Learned estimates of DFT results for materials that may not exist (not simulated directly):

With ML-r2SCAN meta-GGA, we obtain for MgAl15Ga2Rh18 (Immm) a shear modulus of 110 GPa.

With ML-r²SCAN+rVV10, we obtain for a film of 1T'-MoTe2(001) on hexagonal CdSe(11-20) (remark: this method failed a lab check) a work of separation of 0.3 J/m².